# Surrogate-model predictions for real and hypothetical materials

Sn(100)–Y2Si2O7(111) (thortveitite type) interface / ML-r2SCAN+rVV10 (remark: this method failed a lab check) / W_sep 0.49 J m⁻²
C3H4KN3OMo3 (P-1, triclinic) / ML-r2SCAN+rVV10 / incompressibility 48.9 GPa
Mg3Sb2 (R-3c, rhombohedral) / ML-r2SCAN (remark: without LO-TO splitting) / highest Γ-point phonon frequency 271 1/cm
Ta3Nb6Zn3Os7W (R-3m) / ML-r2SCAN / plasma frequency 3.01 eV
amorphous Fe76B19Ba5 / ML-r2SCAN (remark: a learned potential made the glass; the modulus is about 15% above a fully relaxed glass's) / Young's modulus E 124 GPa
Ca5VZn4O11 (P-3) / ML-HSE06 / estimated VBM–CBM gap 2.80 eV
NiAl(110) on Ti-ended Ti5Si3(0001) (Mn5Si3 structure) / ML-r2SCAN+rVV10 (remark: this method failed a lab check) / W_sep 2.99 J m⁻²
SrPd2S4 (P21/m) / ML-r2SCAN / optical dielectric constant calculated with r2SCAN 9.1
ZrTiInLi (P4mm, tetragonal) / ML-r2SCAN / E_f -0.18 eV/atom
orthorhombic Bi2TeO5(100) covered by CuAu-I-type MnPt(110), coincidence cell 2 / ML-r2SCAN+rVV10 with HSE06 band edges (remark: this method failed a lab check) / n-type Schottky barrier 0.91 eV
Fe6Ga2Ge (P-62m, hexagonal), single Ga ↔ Ge site swap, charge: 0 / ML-r2SCAN / defect formation energy E_form of a closely spaced antisite pair 0.07 eV
Cd4Nb2O9 (P21/c, monoclinic) / ML-r2SCAN / modulus of elasticity in shear 50 GPa